Output of a DFT surrogate for materials that may not exist (not first-principles results):

ML-RPBE gives YNiBe₂ (112̄0) (R3̄m) a RPBE adsorption energy of H of -0.78 eV.

ML-r2SCAN gives K₄Pr₂Se₃Te₄ (P2) an optical dielectric constant calculated with r2SCAN of 6.77.

an ML model of the study of a defect (r2SCAN, against HSE06's band edges) predicts that interstitial Zn in Cu2In2SeS3 (C2) (remark: further charges may be stable) has a defect formation energy at mid-gap under the most favorable growth conditions of 2.09 eV.

ML-r2SCAN+rVV10 with HSE06 band edges gives the La-terminated X1 oxyorthosilicate-type La₂SiO₅(010)–Mg(0001) interface an electron barrier height of 1.48 eV.